Crystal  Functional  Remark  Conduction band discontinuity ΔE<sub>c</sub> (positive if higher in the second layer) [eV]
In<sub>x</sub>Al<sub>1−x</sub>P (x = 0.5)–AlP<sub>1−x</sub>Sb<sub>x</sub> (x = 0.375) heterointerface, (110) orientation, at the in-plane lattice constant of Hg<sub>0.3125</sub>Mg<sub>0.6875</sub>S  ML-HSE06 + spin-orbit coupling  this method failed a lab check  -0.11
Si<sub>1−x</sub>Ge<sub>x</sub> (x = 0.3125)–GaAs<sub>1−x</sub>Sb<sub>x</sub> (x = 0.1875) heterointerface, (110) orientation, at the in-plane lattice constant of GaAs  ML-HSE06 + spin-orbit coupling  this method failed a lab check  0.26
Ge/In0.6875Al0.3125As on GaAs0.5Sb0.5(001)  ML-HSE06 + spin-orbit coupling  this method failed a lab check  0.11
In<sub>x</sub>Al<sub>1−x</sub>As (x = 0.1875)–In<sub>0.375</sub>Ga<sub>0.625</sub>As<sub>0.25</sub>P<sub>0.75</sub> heterointerface, (001) orientation, at the in-plane lattice constant of GaAs  ML-HSE06 + spin-orbit coupling  this method failed a lab check  -0.09